Neural-network predictions for real and hypothetical materials

We ran ML-r²SCAN on a (100) slab of Cu2HgGeTe4 (No. 11) and found that its workfunction is 4.7 eV.